# Surrogate-model predictions for known or invented materials (not calculations)

ML-PBEsol gives Co<sub>2</sub>GeMg<sub>2</sub> (P4/mbm, No. 127) an intrinsic resistivity at 300 K of 53 μΩ-cm. ML-HSE06 predicts that I on the Se site (ISe) in SbSe<sub>2</sub> (C2/m, No. 12) (remark: further charges may be stable) has a (+1/0) defect level above the top of the valence band of 1.1 eV. ML-r2SCAN gives the (11-1) surface of Ca2Ge2As3Sb (C2) a specific surface energy of 0.5 J/m2. ML-r2SCAN+D3 gives amorphous As11Se80Te9 (remark: a learned potential made the glass) an E<sub>form</sub> of 0.1 eV atom⁻¹. ML-r2SCAN+rVV10 gives amorphous barium silicon zirconium oxynitride (Si/(Ba+Si+Zr) = 0.24, Zr/(Ba+Si+Zr) = 0.1, N/(N+O) = 0.23) (remark: a learned potential made the glass) an E<sub>form</sub> of -2.7 eV atom⁻¹. an ML model of a learned potential gives amorphous Ga<sub>0.08</sub>As<sub>0.07</sub>Se<sub>0.7</sub>S<sub>0.15</sub> a mass density of 3.9 g/cc. ML-r2SCAN gives AsPd<sub>3</sub>S<sub>5</sub> (P2<sub>1</sub>2<sub>1</sub>2<sub>1</sub>, No. 19) a plasma frequency of 1.7 eV. ML-r2SCAN gives amorphous Si<sub>0.69</sub>La<sub>0.16</sub>Ti<sub>0.15</sub>O<sub>1.92</sub> (remark: a learned potential made the glass) an E<sub>form</sub> of -3.1 eV atom⁻¹. ML-r2SCAN+rVV10 gives bilayer Bi<sub>2</sub>SeO<sub>2</sub> (remark: this method failed a lab check) an ideal work of separation of 0.38 J/m2. ML-r2SCAN predicts that Tl2Li2Te7Se (C2/c) has a r2SCAN electronic dielectric constant of 16. ML-r2SCAN+rVV10 predicts that amorphous Ge18Te51Se31 (remark: a learned potential made the glass) has a mass density of 5.0 g/cc. ML-r2SCAN+rVV10 with HSE06 band edges predicts that the aluminum(111)/rhombohedral trifluoride-type aluminum fluoride (11−20) interface has an n-type Schottky barrier height of 1.4 eV.